Machine-learning estimates, not calculations

compound, functional, remark, work of separation [J/m²]
P63/mmc Hf2S(10-12) on F-43m Li2AgSb(100), ML-estimated r2SCAN+rVV10, this method failed a lab check: work of separation, 2.2
P4/mbm V3B2(110) on P4mm PbTiO3(210), ML-estimated r2SCAN+rVV10, this method failed a lab check: work of separation, 3.3
cubic HfRu(110)/tetragonal PtS(101), ML-estimated r2SCAN+rVV10, this method failed a lab check: work of separation, 3.1
P4/nmm CaHI(001) on I-42d CuPN2(101), ML-estimated r2SCAN+rVV10, -, 0.4
cubic Mo3Si(110)/chalcopyrite CuAlTe2(110), ML-estimated r2SCAN+rVV10, this method failed a lab check: work of separation, 2.4
Al3Sc(111)/Y-terminated YB2(0001), ML-estimated r2SCAN+rVV10, "this method has passed no lab check, and failed one on pairs that react", 2.3
hexagonal Sr(0001)/cubic TiC(100), ML-estimated r2SCAN+rVV10, -, 1.6
B1 NdSb(100)/tetragonal Cr5B3(112), ML-estimated r2SCAN+rVV10, -, 2.6
hexagonal Ru(10-11)/orthorhombic CsS(011), ML-estimated r2SCAN+rVV10, this method failed a lab check: work of separation, 1.6
orthorhombic BaCeO3(001)/half-Heusler YNiSb(110), ML-estimated r2SCAN+rVV10, -, 2
L12 VRh3(110)/tetragonal Mo3B2(100), ML-estimated r2SCAN+rVV10, -, 5.5
hexagonal Co(10-10)/tetragonal Hf2Si(101), ML-estimated r2SCAN+rVV10, -, 4.2
Ce(001)/Al-terminated LiAlO2(101), ML-estimated r2SCAN+rVV10, this method failed a lab check: a work of adhesion's change between two substrates, 2.2
orthorhombic ScSi(010)/orthorhombic MoO3(100), ML-estimated r2SCAN+rVV10, this method failed a lab check: work of separation, 2.6
Im-3m Cr(100) on P6/mmm NbB2(10-11), ML-estimated r2SCAN+rVV10, -, 3.5
cubic Laves phase MgCu2(110)/rutile-type IrO2(110), ML-estimated r2SCAN+rVV10, -, 3.1
tetragonal Fe2B(101)/tetragonal FePt(001), ML-estimated r2SCAN+rVV10, -, 4.2
Sc(0001)/Ca-terminated CaTiO3(010), ML-estimated r2SCAN+rVV10, this method failed a lab check: a work of adhesion's change between two substrates, 1.8
Fm-3m TaN(100) on Cmcm V2B3(010), ML-estimated r2SCAN+rVV10, -, 5.9
face-centered cubic Al(111)/cubic Co2MnSi(111), ML-estimated r2SCAN+rVV10, -, 4.1
hexagonal NbAu2(10-10)/tetragonal CuAl2(101), ML-estimated r2SCAN+rVV10, -, 3.6
cubic CoGa(111)/C49 ZrSi2(001), ML-estimated r2SCAN+rVV10, -, 4.1
tetragonal CuInS2(101)/rhombohedral MgAl2Se4(0001), ML-estimated r2SCAN+rVV10, -, 0.2
hexagonal close-packed Os(0001)/hexagonal Zr(10-10), ML-estimated r2SCAN+rVV10, -, 5.2
body-centered cubic Nb(110)/hexagonal AlN(11-20), ML-estimated r2SCAN+rVV10, this method failed a lab check: work of separation, 2.5
cubic Nb3Pt(110)/tetragonal Hf5Te4(110), ML-estimated r2SCAN+rVV10, -, 2.4
La(001)/LaOBr(001), ML-estimated r2SCAN+rVV10, this method failed a lab check: a work of adhesion's change between two substrates, 0.6
tetragonal AgLaOS(001)/tetragonal Cu2S(101), ML-estimated r2SCAN+rVV10, -, 1.3
orthorhombic Ag3Sn(100)/body-centered cubic Mo(110), ML-estimated r2SCAN+rVV10, -, 3.2
hexagonal TaSi2(10-10)/cubic Ba2MgWO6(110), ML-estimated r2SCAN+rVV10, this method failed a lab check: work of separation, 1.9
cubic Hg3S2Cl2(100)/cubic CsPbCl3(100), ML-estimated r2SCAN+rVV10, -, 0.4
cubic Co2MnGa(100)/face-centered cubic Al(110), ML-estimated r2SCAN+rVV10, -, 4